Crystal; Space group; Case; Theory; Remark; Result
Rh5CuGe2; Cmmm; -; ML-r²SCAN; -; B_0 229 GPa
Nb(110)/calcite-type CaCO3(10−14) interface; -; -; ML-r2SCAN+rVV10 with HSE06 band edges; -; Schottky barrier height for electrons 2.67 eV
amorphous Si43Ti31Nb26 oxide; -; -; ML-r2SCAN+rVV10; a learned potential made the glass; per-atom formation energy -3.00 eV/atom
Cmcm CrB(111) on R-3m KLaTe2(0001); -; -; ML-r2SCAN+rVV10; this method failed a lab check; ideal work of separation (W_sep) 0.38 J m-2
NaInPaCl6; P-31c; -; ML-HSE; -; predicted band gap 3.36 eV
Ag(111) on TiAl-ended Ti3AlC(111) (antiperovskite structure); -; -; ML-r2SCAN+rVV10; this method failed a lab check; separation work 2.97 J m-2
interface of InxGa1−xAs (x = 0.5) with AlSb on a (001) In0.125Al0.875Sb substrate; -; -; ML-HSE06 + SOC; this method failed a lab check; barrier height for holes going from In0.5Ga0.5As to AlSb 0.11 eV
Th7Ir3; P63mc; (10-10) facet; ML-r²SCAN; -; surface energy σ 1.21 J m-2